Pt3NiNb2 in P6_3/mmc; ML-r²SCAN; elastic stiffness C12: 166 GPa
SnYP3O12 in R3c; ML-r²SCAN+U; m_e* (∥ ab): 1.33 m_0
OsTiS in Pnma; ML-r²SCAN; F_vib(1000 K): -310 meV/atom
SnNa4Ge2O8 in P-1; ML-r²SCAN; estimated dE_g^dir/d ln V: -3.83 eV